Within ML-r2SCAN+rVV10, C4H16Ge2Ti2S7Sb2 (C2/c) is found to have an electron band mass of 5.7 m_e.
Within ML-r2SCAN+U, NiSc2HfO6 (P21/c) is found to have an electron band mass of 7.5 m_e.
Within ML-r2SCAN+rVV10, N<sub>6</sub>H<sub>2</sub>F<sub>4</sub> (#147) is found to have an electron band mass of 2.64 m_e.
Within ML-DFT-r2SCAN, yttrium tantalum oxide (YTa<sub>3</sub>O<sub>9</sub>) (#1) is found to have an electron band mass of 1.07 m_e.